Machine-learning estimates, not calculations

m-HfO2, nearest-neighbor N_{O}–N_{O} pair by estimated HSE → binding energy of the complex ((N_{O}-N_{O})³⁺ from N_{O}⁺ + N_{O}²⁺, energy cost of separating the pair) 3.45 eV